Approximate values from a learned model for possibly hypothetical materials (not simulated directly).

Within ML-r2SCAN with HSE06 band edges, ZrB12 on InGaAs2(001) (remark: this method failed a lab check) is found to have an n-SBH of -0.18 eV.
Within ML-r2SCAN with HSE06 band edges, ZrH on AlAs(001) (remark: this method failed a lab check) is found to have an n-SBH of 0.64 eV.
Within ML-r2SCAN with HSE06 band edges, an YCo₃ contact to Si(110) (remark: this method failed a lab check) is found to have an n-SBH of 0.40 eV.
Zr3Ir on Si(110), with segregated Sb was studied in ML-r2SCAN with HSE06 band edges (remark: this method failed a lab check), where its n-SBH equals 0.29 eV.
a PtGa₂ contact to ZnO(0001) was studied in ML-r2SCAN with HSE06 band edges (remark: this method failed a lab check), where its n-SBH equals -0.07 eV.
Within ML-r2SCAN with HSE06 band edges, an YS contact to InAlAs₂(001) (remark: this method failed a lab check) is found to have an n-SBH of 0.66 eV.
a VRh₃ contact to α-Ga₂O₃(0001) was studied in ML-r2SCAN with HSE06 band edges (remark: this method failed a lab check), where its n-SBH equals 0.86 eV.
Within ML-r2SCAN with HSE06 band edges, Co on ZnO(0001) (remark: this method failed a lab check) is found to have an n-SBH of 0.52 eV.